# Output of a DFT surrogate (not simulated directly)

At the ML-r²SCAN level, Cu3MoO6 in Aea2, #41 shows a r2SCAN electronic dielectric constant of 5.09. At the ML-r²SCAN and r²SCAN+rVV10 level, DyY2TlSe2S3 in P-1, #2 shows a clamped-ion dielectric permittivity ε(∞) of 6.19. According to ML-HSE06, Ba2CrHfO6 in I4/mmm, #139 has a clamped-ion dielectric permittivity ε(∞) of 5.15. At the ML-r²SCAN level, Sr5Ta4O15 in P-3m1, #164 shows a clamped-ion dielectric permittivity ε(∞) of 4.24.